Estimates, from a fitted model

For each compound: ML-estimated elastic constant C44 [GPa]; ML-estimated Young's modulus [gigapascals]; ML-estimated linear coefficient of thermal expansion [10⁻⁶/K]
CoAg₂F₅ = 9.9 37.2 19